# Values estimated by a neural network

Formula & Space group & Theory & Density of electronic states at ε$_F$ [per eV per atom] \\
\hline
Sc$_3$Ag$_4$Zn$_2$ & C2/m & ML-r²SCAN & 0.624 \\
Lu$_6$Mo$_3$Se$_7$S$_3$ & P4/m & ML-r²SCAN & 0.157 \\
Ca$_{28}$Er$_3$Cu$_{21}$Pt$_{15}$ & Amm2 & ML-r²SCAN & 0.387 \\
Ta$_4$Nb$_3$V$_3$Ru$_2$ & P6$_3$/mmc & ML-r2SCAN+rVV10 & 0.645 \\
Y2Ni4Ge3Sb & P-4m2 & ML-r²SCAN & 0.515 \\
MgGaFe$_8$Au$_6$ & P4$_2$/mmc & ML-r²SCAN & 0.504 \\
Ni$_2$Pt$_7$ & P-31m & ML-r²SCAN & 0.78 \\
Li$_4$SrAg & C2/c & ML-r²SCAN & 0.543 \\
AsRhP & Pnma & ML-r²SCAN & 0.238 \\
Ca$_7$MgCu$_8$Sn$_4$ & I-4 & ML-r²SCAN & 0.436 \\
YPdIr$_2$ & P4/mmm & ML-r²SCAN & 0.81 \\
Ca$_8$RuPt$_2$ & C2/m & ML-r²SCAN & 0.535 \\